Output of a DFT surrogate for known or invented materials (not simulated directly):

AlAu42Cu17La7 (P2, No. 3); ML-r²SCAN; plasma frequency 3.41 eV